| Compound | Theory | Remark | Formation energy E_f [eV per atom] |
|---|---|---|---|
| melt-quenched amorphous Si₂₄.₇Ti₈.₇O₆₆.₇ | ML-r2SCAN | a learned potential made the glass | -2.94 |